A fitted model's guesses (not calculations):

Calculations on Fe4GaAl3 (061) in Cmmm with ML-RPBE yield an adsorption energy of atomic nitrogen at the GGA-RPBE level of -0.53 eV. Calculations on the (100) surface of ZrPaO4 in I41md with ML-RPBE yield an adsorption energy of atomic carbon at the GGA-RPBE level of 3.73 eV.